Estimated by a model fitted to DFT

| Compound | Space group | System | Theory | Remark | Result |
|---|---|---|---|---|---|
| HfSiO4 | I41/amd | substitutional Ge on the Si sublattice beside B in place of one Hf atom | surrogate HSE06 | shallow levels aren't counted | transition level above valence band (+1/0) 0.65 eV |
| diamond-cubic Ge | - | Mg_Ge-Si_Ge complex | estimated HSE06 | - | binding energy (positive if they attract) (Fermi level at the valence band's top) -0.03 eV |
| HfZrO4 | Pc | substitutional B on the Zr site next to the N-on-O substitution, an ordered alloy | ML-predicted HSE06 | - | association energy for B_Zr(-1) + N_O(-1) → B_Zr–N_O(-2) 0.19 eV |
| α-SnO | P4/nmm | complex of Fe in place of one Sn atom and a Mg atom occupying a Sn site | estimated HSE06 | - | binding energy associated with Fe_Sn(+1) + Mg_Sn(0) → Fe_Sn–Mg_Sn(+1) 0.18 eV |
| cuprite copper(I) oxide | Pn3̄m | interstitial vanadium diffusion, doubly positive | ML-HSE06 | - | migration barrier 0.77 eV |
| HfO2 | Pca21 | extra, interstitial K atom beside Lu replacing a Hf atom | estimated HSE06 | - | neutral complex dissociation energy 5.49 eV |
| rutile (TiO2) | - | Ga in place of one Ti atom next to Na in place of one Ti atom | ML-HSE06 | shallow levels aren't counted | E(-1/-2) − E_VBM 0.52 eV |
| ZB GaAs | - | Cl substituting for As paired with a Te_As substitution | estimated HSE06 | - | binding energy (positive if they attract) (between neutral defects) 0.3 eV |
| α-quartz GeO2 | - | Fe_Ge substitution next to Mg replacing a Ge atom | ML-predicted HSE06 | - | binding energy for all-neutral constituents 1.33 eV |
| rhombohedral YOF | - | diffusing Ar interstitials with charge 0 | ML-HSE06 | - | energy barrier for diffusion (excluding formation) 1.32 eV |
| SiGe, ordered as zinc blende (the real alloy is random) | - | Se substituting for Si adjacent to a single Li interstitial | ML-estimated HSE06 | shallow levels aren't counted | ε(+1/0) referenced to the valence band edge 1.03 eV |
| zinc-blende ZnS | - | As_Zn-C_Zn pair | ML-predicted HSE06 | shallow levels aren't counted | +3/+1 charge-state transition energy above the VBM 1.11 eV |
| hexagonal La2O3 | - | one Lu atom in place of a host La atom immediately neighbouring P occupying one La site | ML-estimated HSE06 | - | fixed-charge binding energy for Lu_La(0) + P_La(-2) → Lu_La–P_La(-2) 0.24 eV |
| bixbyite In2O3 | Ia-3 | Mo on In's site next to Ti on In's site | estimated HSE06 | - | binding energy associated with Mo_In(+2) + Ti_In(+1) → Mo_In–Ti_In(+3) -0.54 eV |
| SnO2 | P42/mnm | Br atom at an interstitial site with charge +3, rutile | estimated HSE06 | - | activation energy for migration 1.23 eV |
| wurtzite ZnO | - | S substituting for O and Ba at a site normally held by Zn on neighbouring sites | ML-estimated HSE06 | shallow levels aren't counted | transition level for +4/+2 relative to the VBM 0.39 eV |
| θ-Al2O3 | - | C_int with charge +2 | surrogate HSE06 | - | migration barrier 1.36 eV |
| zinc-blende InP | F-43m | Zn on In's site next to interstitial Cu | ML-predicted HSE06 | - | neutral complex dissociation energy 1.86 eV |
| 2H-WS2 | P63/mmc | substitutional chlorine on the sulfur sublattice paired with magnesium in place of one tungsten atom | surrogate HSE06 | - | reaction energy gain for Cl_S(+1) + Mg_W(-3) → Cl_S–Mg_W(-2) 2.2 eV |
| SiC | F-43m | Bi migration by the vacancy mechanism, 3C, on C's site, paired with a vacancy of C, charge -1 | ML-r2SCAN | - | migration barrier 5.78 eV |
| wurtzite AlN | P63mc | silver replacing an aluminum atom next to phosphorus replacing an aluminum atom | ML-estimated HSE06 | - | neutral binding energy 6.75 eV |
| zinc-blende BAs | - | As_B-F_As complex | ML-HSE06 | shallow levels aren't counted | ε(0/-1) referenced to the valence band edge 1.71 eV |
| WSe2 | - | As on interstitial sites with charge +1, bulk 2H | ML-predicted r2SCAN | - | rate-limiting migration barrier 0.97 eV |
| Si2N2O | Cmc21 | Cl substituting for O next to interstitial C | ML-HSE06 | - | complex binding energy, Cl_O(+1) + C_i(-2) → Cl_O–C_i(-1) 3.13 eV |